Calculated results with some random noise added

Compound	Space group	System	Functional	Remark	Result
quartz (SiO2)	P3221	nearest-neighbor pair of an extra, interstitial Li atom and Mg on the Si site	approximate HSE06	-	transition level for +1/0 relative to the VBM 1.52 eV
beta-Si3N4	-	Al on Si's site next to Si on N's site	approximate HSE06	-	0/-2 level, VBM-referenced 3.91 eV
GaP	F-43m	migration of interstitial As, zinc-blende, charge +1	approximate HSE06	-	hopping barrier for long-range diffusion (in all three dimensions) 0.84 eV
silicon	-	Te-on-Si substitution and the S-on-Si substitution on neighbouring sites	approximate HSE06	-	complex binding energy with E_F at mid-gap 1.67 eV
bulk 2H-MoS2	-	vacancy of Mo next to a vacancy of S	approximate HSE06	-	equilibrium binding energy at the valence band's top 2.22 eV
4H-SiC	-	N_i defect paired with an extra N atom between lattice sites at nearest-neighbour distance	approximate HSE06	N_i can rearrange into a lower defect	binding energy, neutral complex from neutral partners 2.57 eV
Y3Al5O12	Ia-3d	Br migration by the interstitial mechanism, garnet, charge -1	approximate r2SCAN	In r2SCAN a form with the displaced host atom further from the guest, or the host further rearranged, lies up to 0.9 eV below the lowest compact form	long-range migration barrier (in all three dimensions) 1.66 eV
zinc-blende GaAs	F-43m	Cu-on-Ga substitution immediately neighbouring one Be atom in place of a host Ga atom	approximate HSE06	-	pair binding energy for a Fermi level at the conduction band's bottom -0.56 eV
GeO2	P3121	0 state of S in interstitial configuration, α-quartz	approximate HSE06	-	activation energy for migration (along [0 0 1]) 0.97 eV
wurtzite ZnO	-	Na at a Zn site paired with substitutional Na on the Zn sublattice	approximate HSE06	a level of Na_Zn may be missing	energy released by the reaction Na_Zn(-1) + Na_Zn(-1) → Na_Zn–Na_Zn(-2) -0.33 eV
LaAlO3	-	-1 state of Br interstitial, rhombohedral	approximate HSE06	-	migration barrier (in all three dimensions) 1.52 eV
h-BN	P63/mmc	Be on the B site next to a missing N atom	approximate HSE06	-	binding energy at E_F = the valence band's top 2.12 eV